All results below come from a machine-learned surrogate that estimates what the named method would give; none is a calculation or measurement. Some random noise has been added.

In the case of one Zn atom in an interstitial position at the boundary between SiGe(110) and a film of TaN (remark: an idealized interface), the best-site segregation energy from estimated r2SCAN is -2.7 eV.
Note on Mg on a host lattice site at the boundary between Si(110) and a film of Pt (remark: an idealized interface): dopant segregation energy (positive if the dopant prefers the semiconductor interior to every interface site) with estimated r2SCAN is -3.73 eV.
With estimated r2SCAN, the interfacial dopant segregation energy for an interface between NiSi2 (fluorite type) and Ge(110) containing the Ni interstitial (remark: an idealized interface) is -1.1 eV.
The table lists the estimated r2SCAN segregation energy (dopant energy at the best interface site minus that inside the semiconductor) for the As_Si substitutional defect at the Si(110) face beneath a layer of MoN (remark: an idealized interface) as -0.9 eV.
Q: What is the estimated r2SCAN energy of segregation (dopant at the optimal interface site minus dopant in the semiconductor) for substitutional As at the interface of Mo (bcc) on Si(111) (remark: an idealized interface)? A: -1.0 eV.
The value we adopt for the estimated r2SCAN energy of segregation (dopant at the optimal interface site minus dopant in the semiconductor) of In on the Si sublattice located at the Si(001)/WGe2 boundary (remark: an idealized interface) is -1.1 eV.
For reference, the estimated r2SCAN bulk-to-interface transfer energy (dopant energy at the best interface site minus that in the semiconductor) for an extra Al atom between lattice sites at the buried interface of Mo3Ge (A15)-covered Si(001) (remark: an idealized interface) is -2.6 eV.
Note on an interface between LaB6 and Si(001) containing one Zr atom in an interstitial position (remark: an idealized interface): interface segregation energy (referenced to the dopant inside the semiconductor, negative if the best interface site attracts it) with estimated r2SCAN is -2.4 eV.
Question: For B on a host lattice site where ZrW2 meets Si(001) (remark: an idealized interface), what is the interfacial segregation energy (energy at the preferred interface site, taking the semiconductor interior as zero) in estimated r2SCAN? Answer: -0.9 eV.
The entry for an extra vanadium atom between lattice sites located at the Si(111)/Ga (α-gallium) boundary (remark: an idealized interface) records the estimated r2SCAN segregation energy (energy change on moving the dopant from inside the semiconductor to its most stable interface site) as about -2.0 eV.
